| Formula | Theory | Remark | Electron barrier [eV] |
|---|---|---|---|
| P-6m2 WN(0001) on Pna21 BeSiN2(010) | ML-r2SCAN+rVV10 with HSE06 band edges | this method failed a lab check | 3.20 |
| Co(101̄0)–1L arsenene interface | ML-r2SCAN+rVV10 with HSE06 band edges | this method failed a lab check | 0.82 |